Estimates, from a fitted model

# ML-estimated thermal conductivity [W/(m K)]; ML-estimated atomic volume [Å³]
DyCuBi₂: 23.0 24.2
TlAs₀.₁₆B₀.₈₄S₂: 0.64 21.8
La₂W₃C₁₂N₂₂: 4.57 15.83
K₆LiCdInTe₆: 0.55 36.4
CrAs₃: 4.97 17.54
Zr₀.₅Ti₀.₅CoSb: 11.7 17.84
MnSb₀.₂As₀.₈: 6.7 17.99
Cu₀.₉₄Pb₀.₀₆WO₄: 3.21 11.33
Fe₅Lu₃O₁₂: 5.8 11.62
K₃ZnN₅O₁₁: 1.28 14.25
Li₅LuSe₄: 2.88 19.64
Cd₀.₂₄₆₅Zn₀.₇₃₉₅S₀.₇₅₅Sb₀.₂₅₉: 2.26 22.8
Mg2ZnSi3P6: 10.7 20.1
CaSi7N10: 11.3 11.30
LiBiSe₂: 0.81 24.1
Tl₃SbSe₃: 0.318 29.5